| crystal | symmetry | theory | intrinsic resistivity at 300 K [uOhm cm] |
|---|---|---|---|
| CuSbP2 | Pmn2_1, No. 31 | ML-r²SCAN | 48 |
| YNi6Si4 | P-6m2, No. 187 | ML-r²SCAN | 28 |
| ScAg2In3 | P6/mmm, No. 191 | ML-r²SCAN | 27 |
| La2Tl | P-62m, No. 189 | ML-r²SCAN | 175 |
| Ir3O8 | R-3 | ML-r²SCAN | 50 |
| La3Mg7Bi4 | Immm, No. 71 | ML-r²SCAN | 86 |
| Ta2GeC | R3m, No. 160 | ML-r²SCAN | 20 |
| BaRh2Si2 | I4/mmm, No. 139 | ML-r²SCAN | 19 |
| NbAl12 | P31m, No. 157 | ML-r²SCAN | 21 |
| K3Ca3Sn8B8P4Ru4 | P4/mmm, No. 123 | ML-r²SCAN | 36 |
| GdOs2C2 | C222_1, No. 20 | ML-GGA-PBEsol | 70 |
| Sn2Zn2In | Pc, No. 7 | ML-r²SCAN | 23 |